Q: What does ML-r2SCAN give for Rh4Pd3Sn4AgIn6Ca2 (P1)?
A: The plasma frequency is 3.65 eV.

Task: estimate the ML-r2SCAN result for Ir2Nb2Hf (Cmcm).
Answer: plasma frequency 4.65 eV

Q: What does ML-r2SCAN give for Mn2Cr (P-3m1)?
A: The plasma frequency is 3.96 eV.

Task: estimate the ML-r2SCAN+rVV10 result for Tl3BiSe4 (R-3m).
Answer: plasma frequency 1.26 eV

Q: What does ML-r2SCAN give for Al2Nb2V3 (Pmmn)?
A: The plasma frequency is 2.55 eV.

Task: estimate the ML-r2SCAN result for Cu7Se2S2 (P4/nnc).
Answer: plasma frequency 2.33 eV

Task: estimate the ML-r2SCAN result for Ta6B4C5 (C2/m).
Answer: plasma frequency 4.54 eV

Task: estimate the ML-r2SCAN result for Al5CoSc3 (Amm2).
Answer: plasma frequency 2.69 eV

Task: estimate the ML-r2SCAN result for Ta3V8Mo (P3m1).
Answer: plasma frequency 2.82 eV

Q: What does ML-r2SCAN give for Pd6HfLa (Fm-3m)?
A: The plasma frequency is 4.07 eV.

Task: estimate the ML-r2SCAN result for Sn2Au2Ni3 (R-3m).
Answer: plasma frequency 5.38 eV

Task: estimate the ML-r2SCAN result for RhSn4S8 (R-3m).
Answer: plasma frequency 2.58 eV

Q: What does ML-r2SCAN give for RhFe2 (Cmcm)?
A: The plasma frequency is 5.44 eV.

Task: estimate the ML-r2SCAN+rVV10 result for CuLa2Sb4 (P-4m2).
Answer: plasma frequency 4.66 eV

Q: What does ML-r2SCAN give for La12MnFe8W3C24 (I4mm)?
A: The plasma frequency is 1.35 eV.

Q: What does ML-r2SCAN+U give for NiBa2O4 (I4/mmm)?
A: The plasma frequency is 2.34 eV.